Machine-learning estimates, not calculations

compound  functional  remark  W_sep [J/m2]
Ru2Si(010) on top of BaWO4(112)  surrogate r2SCAN+rVV10  this method failed a lab check: work of separation  0.86
R-3m As(0001) on Cmcm YGe3(010)  surrogate r2SCAN+rVV10  -  1.56
MgAu(110) on top of Ca(111)  surrogate r2SCAN+rVV10  -  1.63
Ni(001) coating on YTaO4(010)  surrogate r2SCAN+rVV10  this method failed a lab check: a work of adhesion's change between two substrates  1.14
hexagonal Co(10-10) on top of Ta2B(211)  surrogate r2SCAN+rVV10  -  4.58
YSi(010) on top of OsP2(010)  surrogate r2SCAN+rVV10  this method failed a lab check: work of separation  2.16
CsS(010) on top of GaS(0001)  surrogate r2SCAN+rVV10  -  0.22
Pd4S(001) on top of Pb(100)  surrogate r2SCAN+rVV10  -  2.76
Cu3Au(110) on top of Sr2Ru3O10(10-1)  surrogate r2SCAN+rVV10  -  2.16
zinc-blende BN(110) on top of Te(10-10)  surrogate r2SCAN+rVV10  -  0.32
PaIr3(100) on top of TmMg(100)  surrogate r2SCAN+rVV10  -  4.7
CoPt(001) on top of Nb2C(100)  surrogate r2SCAN+rVV10  -  3.77